Rough figures, taken from calculations and perturbed at random.

In the case of Li in an interfacial interstitial site of the Ge-on-Si0.25Ge0.75(001) heterostructure (sheet concentration of 1.59×10¹⁴ atoms/cm²) (remark: the alloy is an ordered stand-in), the partition energy (inside Ge less inside Si0.25Ge0.75) from approximate HSE is about 0.05 eV.
The approximate HSE result for the partition energy (inside Si0.5Ge0.5 less inside Ge) of Se substituting for Ge or Si at the interface between Si0.5Ge0.5 and the Ge(001) substrate (sheet concentration of 1.55×10¹⁴ atoms/cm²) (remark: the alloy is an ordered stand-in) is -0.22 eV.
The approximate HSE value of the partition energy (inside In0.25Ga0.75As less inside GaAs) for B_Ga or B_In at the In0.25Ga0.75As/GaAs(001) interface (sheet concentration of 1.56×10¹⁴ atoms/cm²) is about -0.2 eV.
The approximate r²SCAN prediction for the partition energy (inside Si0.5Ge0.5 less inside Ge) of Mg substituting for Ge or Si at the interface between Si0.5Ge0.5 and the Ge(001) substrate (sheet concentration of 1.55×10¹⁴ atoms/cm²) (remark: the alloy is an ordered stand-in) is 0.49 eV.
Approximate r²SCAN | the F interstitial at the interface between Si0.75Ge0.25 and the Si(110) substrate (sheet concentration of 1.19×10¹⁴ atoms/cm²) (remark: the alloy is an ordered stand-in) | partition energy (inside Si0.75Ge0.25 less inside Si) | about 0.07 eV
Approximate HSE puts the partition energy (inside Si0.5Ge0.5 less inside Si) for the Si0.5Ge0.5/Si(111) heterojunction with P on an interfacial Ge or Si site (sheet concentration of 1.95×10¹⁴ atoms/cm²) (remark: the alloy is an ordered stand-in) at about 0.15 eV.
For the partition energy (inside Si0.5Ge0.5 less inside Ge) of Se substituting for Ge or Si at the interface between Si0.5Ge0.5 and the Ge(001) substrate (sheet concentration of 1.55×10¹⁴ atoms/cm²) (remark: the alloy is an ordered stand-in), approximate r²SCAN yields about -0.31 eV.
Checked the approximate r²SCAN partition energy (inside Si less inside Si0.75Ge0.25) for Br in an interfacial interstitial site of the Si-on-Si0.75Ge0.25(001) heterostructure (sheet concentration of 1.66×10¹⁴ atoms/cm²) (remark: the alloy is an ordered stand-in) and got -0.1 eV.
In the case of the Si0.5Ge0.5/Si(110) heterojunction with Pb on an interfacial Ge or Si site (sheet concentration of 1.19×10¹⁴ atoms/cm²) (remark: the alloy is an ordered stand-in), the partition energy (inside Si0.5Ge0.5 less inside Si) from approximate r²SCAN is about -0.11 eV.
Property: partition energy (inside Si0.75Ge0.25 less inside Si); system: the Si0.75Ge0.25/Si(001) heterojunction with B on an interfacial Ge or Si site (sheet concentration of 1.69×10¹⁴ atoms/cm²) (remark: the alloy is an ordered stand-in); approximate HSE value: -0.14 eV.
